ML estimates.

At the ML-r2SCAN+U level, tetragonal KCeCu2F8 in #97 shows a mh* of 34 m_e.
At the ML-DFT-r2SCAN level, tetragonal Ba7CuAu14F57 in #139 shows a mh* of 25.9 m_e.
At the ML-DFT-r2SCAN level, triclinic Li4AlGa2FeO8 in #2 shows a mh* of 7.1 m_e.
According to ML-r2SCAN+U, Ba2FePdO5 in Cmc21 has a mh* of 7.2 m_e.
At the ML-DFT-r2SCAN level, tetragonal Sr16HfZr3Sb4N12 in #88 shows a mh* of 1.49 m_e.
At the ML-r2SCAN+rVV10 level, monoclinic C4H16Cl4CuN2O2 in #15 shows a mh* of 9.6 m_e.
According to ML-DFT-r2SCAN, LiMgInO3 in Imm2 has a mh* of 1.71 m_e.
According to ML-r2SCAN+rVV10, Ag2ScGaSe4 in I-4 has a mh* of 1.75 m_e.
At the ML-r2SCAN+rVV10 level, Nb3Br7Sn in P3m1 shows a mh* of 5.4 m_e.
At the ML-r2SCAN+rVV10 level, triclinic Sr7Si3HN3 in #2 shows a mh* of 1.28 m_e.
At the ML-r2SCAN+rVV10 level, orthorhombic Tl4SiPdPbF7 in #63 shows a mh* of 0.92 m_e.
At the ML-DFT-r2SCAN level, rhombohedral MgIn2HfO6 in #146 shows a mh* of 4.3 m_e.